Surrogate-model predictions

cubic YPt₃(110) deposited on perovskite CaSnO₃(010) by surrogate r2SCAN+rVV10 (remark: this method failed a lab check: work of separation) -> work of interfacial separation 2.1 J/m^2
bcc Nb(100) deposited on cubic Si(110) by surrogate r2SCAN+rVV10 (remark: this method failed a lab check: work of separation) -> work of interfacial separation 4.2 J/m^2
α2-Ti₃Al(101̄0) deposited on orthorhombic RuB₂(001) by surrogate r2SCAN+rVV10 -> work of interfacial separation 6.2 J/m^2
rhombohedral Ca₂Pt₃O₈(0001) deposited on antifluorite Li₂O(111) by surrogate r2SCAN+rVV10 -> work of interfacial separation 1.2 J/m^2